triclinic C₈H₈N₂O₄S₂ in P1̄, #2, (11̄2) face, from the bulk band edges; ML-r2SCAN+rVV10; ionization potential (IP) 6.00 eV
Ba2B2O5 in P21/c, (010) surface, from the bulk band edges; ML-HSE06 hybrid DFT; ionization potential (IP) 5.64 eV
hexagonal Er₃CoSiS₇ in P6₃, #173, (112̄0) face, from the bulk band edges; ML-r2SCAN meta-GGA (remark: 4f levels left out); ionization potential (IP) 3.83 eV
triclinic CaSi₂O₅, (11̄3) face, from the bulk band edges; ML-HSE06 hybrid DFT; ionization potential (IP) 7.93 eV
monoclinic CaZr₂Ru₂S₃O₁₈ in P2₁, #4, (101) face, from the bulk band edges; ML-HSE06 hybrid DFT; ionization potential (IP) 7.41 eV
Rb(H2SeO3)(HSeO3) in P212121, (120) surface, from the bulk band edges; ML-r2SCAN meta-GGA; ionization potential (IP) 6.81 eV
monoclinic K₃Mg₂SbO₆ in C2/m, #12, (201̄) face, from the bulk band edges; ML-r2SCAN meta-GGA; ionization potential (IP) 3.54 eV
NdY3Nb2O11 in R3m, (11-26) surface, from the bulk band edges; ML-r2SCAN meta-GGA (remark: 4f levels left out); ionization potential (IP) 6.46 eV
monoclinic ZrTeSe₂ in P2₁/c, #14, (001) face, from the bulk band edges; ML-r2SCAN meta-GGA; ionization potential (IP) 5.15 eV
monoclinic double perovskite Sr₂InNbO₆, (101̄) face, from the bulk band edges; ML-HSE06 hybrid DFT; ionization potential (IP) 7.43 eV
hexagonal ZnPt₃O₇ in P6₃, #173, (112̄0) face, from the bulk band edges; ML-r2SCAN meta-GGA; ionization potential (IP) 7.02 eV
monoclinic AgNb₃O₈ in Cm, #8, (403̄) face, from the bulk band edges; ML-HSE06 hybrid DFT; ionization potential (IP) 7.68 eV
orthorhombic PtAu₂MoO₆ in Pbcm, #57, (100) face, from the bulk band edges; ML-HSE06 hybrid DFT; ionization potential (IP) 6.48 eV
triclinic Tl₄MnSb₂S₈ in P1̄, #2, (21̄1) face, from the bulk band edges; ML-HSE06 hybrid DFT; ionization potential (IP) 5.43 eV
orthorhombic CaGe₂ in Pnma, #62, (210) face, from the bulk band edges; ML-r2SCAN meta-GGA; ionization potential (IP) 4.01 eV
Sr2NdBiO6 in P21/c, (11-1) surface, from the bulk band edges; ML-HSE06 hybrid DFT (remark: 4f levels left out); ionization potential (IP) 6.10 eV
Sc4Zr3O12 in P-1, (001) surface, from the bulk band edges; ML-HSE06 hybrid DFT; ionization potential (IP) 8.09 eV
NdOsO4 in Pna21, (010) surface, from the bulk band edges; ML-HSE06 hybrid DFT (remark: 4f levels left out); ionization potential (IP) 6.17 eV
triclinic ScNbSi₂O₈ in P1, #1, (111̄) face, from the bulk band edges; ML-r2SCAN meta-GGA; ionization potential (IP) 8.13 eV
monoclinic Zn₃Se₂S in Cc, #9, (010) face, from the bulk band edges; ML-HSE06 hybrid DFT; ionization potential (IP) 6.39 eV
orthorhombic SrP₂O₆ in P222₁, #17, (010) face, from the bulk band edges; ML-r2SCAN meta-GGA; ionization potential (IP) 9.49 eV
orthorhombic Li₂FeGeO₄ in Pmn2₁, #31, (001) face, from the bulk band edges; ML-r2SCAN+U; ionization potential (IP) 4.39 eV
orthorhombic CsGd₂CuSe₄ in Cmcm, #63, (100) face, from the bulk band edges; ML-r2SCAN+rVV10; ionization potential (IP) 4.26 eV
tetragonal Au₂CdSiS₄ in I4̄2m, #121, (001) face, from the bulk band edges; ML-HSE06 hybrid DFT; ionization potential (IP) 5.55 eV
triclinic UMnZnCu₂P₂S₁₁ in P1̄, #2, (011̄) face, from the bulk band edges; ML-HSE06 hybrid DFT; ionization potential (IP) 6.44 eV
orthorhombic C₁₄H₂₀CaO₂ in Fdd2, #43, (100) face, from the bulk band edges; ML-r2SCAN meta-GGA; ionization potential (IP) 5.16 eV
cubic C₈H₂₄N₄P₄ in P2₁3, #198, (201) face, from the bulk band edges; ML-r2SCAN meta-GGA; ionization potential (IP) 5.60 eV
rhombohedral MgAl₂Te₄ in R3̄m, #166, (011̄8) face, from the bulk band edges; ML-r2SCAN meta-GGA; ionization potential (IP) 5.10 eV
Rb2Bi4O11 in C2/m, (112) surface, from the bulk band edges; ML-r2SCAN+U; ionization potential (IP) 6.97 eV
trigonal Sr₂Fe₃Si₂Se₃O₆ in P312, #149, (101̄1) face, from the bulk band edges; ML-HSE06 hybrid DFT; ionization potential (IP) 5.38 eV
hexagonal Te₂S in P6₃mc, #186, (112̄0) face, from the bulk band edges; ML-HSE06 hybrid DFT; ionization potential (IP) 5.46 eV
monoclinic AlPO₄·2H₂O in P2₁/c, #14, (010) face, from the bulk band edges; ML-r2SCAN meta-GGA; ionization potential (IP) 7.81 eV